# Approximate values from a learned model for known or invented materials (not simulated directly)

La₁₀Ga₃Ge₃ (space group P-62m) by ML-r2SCAN meta-GGA -> bare plasma frequency ω_pl 1.42 eV
I-4 ZnGa2Se4(100) on Fm-3m Cs2SnCl6(110) by ML-r2SCAN+rVV10 with HSE06 band edges -> valence band lineup (ZnGa₂Se₄ measured from Cs₂SnCl₆) 1.66 eV
tristrontium aluminate (space group R3) by ML-PBE0 -> clamped-ion dielectric permittivity ε(∞) 2.83
Be₂SnSiAs₄ (space group I-4), selenium replacing arsenic (SeAs) by ML-r2SCAN with HSE06 band edges (remark: further charges may be stable) -> ε(0/+) − E_v 1.19 eV
Ca₃CoTe₃ (space group Cmcm) by ML-r2SCAN meta-GGA -> effective mass of electrons 1.81 m_e
AgZn₂LuTe₄ (001) (space group I-42m), from the bulk band edges by ML-HSE06 hybrid DFT -> ionization potential (IP) 5.87 eV
TaSi2 on c-BN(110) by ML-r2SCAN with HSE06 band edges (remark: this method failed a lab check) -> Schottky barrier Φ_n 2.86 eV
Be₂Al₄Ge₂B₃N₁₁ (20-1) (space group P-1), from the bulk band edges by ML-r2SCAN meta-GGA -> ionization potential (IP) 6.20 eV
Ca₄P₂Te (space group I-42d) by ML-r2SCAN+rVV10 -> effective mass of holes 0.61 m_e
amorphous Zr₀.₆₁La₀.₂₄Hf₀.₁₅O₁.₁₇N₀.₄₈ by ML-r2SCAN with HSE06's shift (remark: a learned potential made the glass; this method failed a lab check) -> estimated Tauc gap 3.44 eV
Fm-3m Co2MnSi(110) on R-3m KErS2(0001), fit 2 by ML-r2SCAN+rVV10 (remark: this method failed a lab check) -> interfacial work of separation 0.36 J m⁻²
SrPd (space group Pnma) by ML-r2SCAN meta-GGA -> modulus of elasticity in shear 19.6 GPa
YPdGe₅ (space group P4/mmm) by ML-r2SCAN meta-GGA -> modulus of elasticity in shear 22.6 GPa
amorphous Sb13Se64Te23 by ML-r2SCAN+rVV10 (remark: a learned potential made the glass) -> Young's modulus E 16.6 GPa
amorphous La₂O₃-ZrO₂ (34.7 mol% ZrO₂, balance La₂O₃) by ML-r2SCAN+rVV10 (remark: a learned potential made the glass) -> Young's modulus E 87 GPa
YBi₃Te₆ (100) (space group P2₁/m) by ML-r2SCAN+rVV10 -> surface energy σ 0.32 J m⁻²
titanium in ruthenium at 600 K by ML-r2SCAN meta-GGA -> ΔG_seg at grain boundaries -0.28 eV
Ir(111) on Y₂O₃(110) (bixbyite type) by ML-r2SCAN+rVV10 with HSE06 band edges -> Schottky barrier Φ_n 2.86 eV
NiGeF₆ (121) (space group P-1) by ML-r2SCAN+rVV10 -> ionization potential (IP) 8.94 eV
MgGa2SnO6 (space group P-1) by ML-r2SCAN meta-GGA -> effective mass of electrons 0.31 m_e
LaAg₂As₃P (space group R-3c) by ML-HSE06 hybrid DFT -> estimated energy gap 0.00 eV
FeZr₇O₁₆ (space group C2/m) by ML-r2SCAN meta-GGA -> bulk modulus 198 GPa
SrY₂Cu₃ (space group Cmmm) by ML-r2SCAN meta-GGA -> enthalpy of formation -0.11 eV per atom
Sr₆LaGa₁₂CuPd₁₂ (20-1) (space group C2) by ML-DFT (PBEsol) -> surface energy σ 0.99 J m⁻²